About these data: all values are estimated by a machine-learned model of the named method and are neither calculated nor measured. Some random noise has been added.

Checked the ML-estimated r²SCAN work of separation for the Au(001)/ScB2(10-11) junction incorporating O at 8.6 atoms per nm² (remark: not checked against measurements) and got 0.50 J/m².
In this work, the interstitial detachment energy (cost of moving the added interstitial far from the cluster, all species neutral) for one Ti atom in an interstitial position attached to a vacancy with three Al on neighbouring lattice sites in diamond-cubic Ge (Fd-3m) at the ML-estimated HSE level is 2.9 eV.
ML-estimated HSE | a complex of a substitutional Hf impurity and a substitutional C impurity in germanium | E_bind (neutral defects, > 0 is attractive) | 1.0 eV
For a system consisting of the Mo interstitial at the interface between TaN and Si(111) (remark: an idealized interface), the ML-estimated r²SCAN segregation energy (energy change on moving the dopant from inside the semiconductor to its most stable interface site) is -1.0 eV.
Going by ML-estimated HSE, the interstitial trapping energy for a single vanadium interstitial added to a vacancy with four Sb on neighbouring lattice sites in diamond-cubic Ge (remark: all defects neutral) should be 1.5 eV.
